Compound; Symmetry; System; Method; Result
monoclinic Y6Ge2As3Te(100) surface; No. 12; -; ML-r2SCAN; N adsorption energy (r2SCAN) -0.61 eV
fcc strontium(111) surface; -; -; ML-RPBE; E_ads(H) from RPBE -0.56 eV
Zr2GeCo3; Amm2; (102) surface; an ML model of the study of adsorption in HSE06+D4 (starting from r2SCAN's structures); adsorption energy E_ads of CO calculated using HSE06 with the D4 dispersion correction -2.81 eV
orthorhombic Mg4SiC2(110) surface; No. 63; -; ML-RPBE; E_ads(N) from RPBE -0.60 eV
HfTiSi2Se2; I-4m2; (114) surface; an ML model of the study of adsorption in HSE06+D4 (starting from r2SCAN's structures); adsorption energy E_ads of OH calculated using HSE06 with the D4 dispersion correction -1.28 eV
BaRuO3; Pnma; (120) surface; ML-RPBE; E_ads(S) from RPBE -0.72 eV
orthorhombic SmIn2Pb(001) surface; No. 51; -; ML-RPBE; E_ads(H) from RPBE 0.25 eV
tetragonal calcium hafnium oxide(100) surface; No. 140; -; ML-r2SCAN; H adsorption energy (r2SCAN) 0.85 eV
orthorhombic CePdAl(210) surface; No. 62; -; ML-RPBE; E_ads(H) from RPBE -0.47 eV
Na3Ta7C12; C2/m; (20-1) surface; an ML model of the study of adsorption in HSE06+D4 (starting from r2SCAN's structures); energy change on oxygen adsorption using the HSE06 hybrid functional with Grimme's D4 dispersion -0.37 eV
hexagonal Ba2CuSi3(0001) surface; No. 191; -; an ML model of the study of adsorption in HSE06 (starting from r2SCAN+rVV10's structures); E_ads of CO (HSE06) -1.22 eV
rhombohedral Mn4Fe8Ge3Si(0001) surface; No. 166; -; ML-r2SCAN; COOH adsorption energy (r2SCAN) -1.68 eV
orthorhombic Y2Ru2Sn(110) surface; No. 71; -; ML-RPBE; E_ads(N) from RPBE -1.01 eV
triclinic Li2ZnNb4O12(001) surface; No. 1; -; ML-RPBE; E_ads(N) from RPBE 2.66 eV
trigonal platinum(IV) selenide(0001) surface; No. 164; -; ML-r2SCAN; H2O adsorption energy (r2SCAN) -0.12 eV
rhombohedral HfAl8C7(10-14) surface; No. 166; -; ML-RPBE; E_ads(H) from RPBE -0.86 eV